Surrogate-model predictions

hexagonal GaN, Te on N's site next to interstitial Ga / ML-predicted HSE06 / binding energy of the +2 complex: -0.1 eV
WS2, Mo(i) carrying total charge +2, bulk 2H / ML-r2SCAN / migration barrier: 1.2 eV
Si2N2O (space group Cmc21), Mn migration by the interstitial mechanism, orthorhombic, charge 0 / estimated r2SCAN / migration energy: 0.46 eV
SiC, interstitial Ta in the +5 charge state, 3C / ML-predicted r2SCAN / hopping barrier for long-range diffusion: 3.19 eV
HfZrO4 (space group Pc), Al_Hf-Ba_Hf pair, an ordered alloy / ML-predicted HSE06 / binding energy of the pair in charge state -1: 1.57 eV
wurtzite AlN, Sc substituting for Al beside P substituting for N / ML-predicted HSE06 (remark: shallow levels aren't counted) / +2/+1 charge-state transition energy above the VBM: 0.7 eV
zinc-blende SiGe (space group F-43m), C_Si-Cr_i pair, an ordered alloy / surrogate HSE06 / fixed-charge binding energy (q = +1): 0.26 eV
hexagonal La2O3, Sr in interstitial configuration [+2] / ML-predicted r2SCAN / migration barrier: 1.5 eV
alpha-alumina (space group #167), pair made of a Be interstitial defect and a vanadium interstitial defect / ML-estimated HSE06 (remark: shallow levels aren't counted) / transition level ε(5+/4+) measured from the VBM: 1.73 eV
diamond, interstitial Zn [0] / ML-r2SCAN / hopping barrier for long-range diffusion: 2.59 eV
B4 ZnO, extra N atom between lattice sites immediately neighbouring Hf on the Zn sublattice / ML-HSE06 (remark: shallow levels aren't counted) / transition level above valence band (+2/+1): 0.47 eV
bixbyite In2O3 (space group Ia-3), C on In's site next to Sr on In's site / surrogate HSE06 / charge-conserving binding energy for C_In(+2) + Sr_In(0) → C_In–Sr_In(+2): 1.3 eV